Machine-learning estimates, not calculations

compound & method & remark & work of separation [J/m²] \\
\hline
cubic Ti₃AlN(100) on a cubic zirconium nitride (100) substrate & ML-predicted r2SCAN+rVV10 & - & 2.17 \\
hexagonal strontium(101̄0) on a rhombohedral RbHoSe₂(0001) substrate & ML-predicted r2SCAN+rVV10 & this method failed a lab check: work of separation & 0.82 \\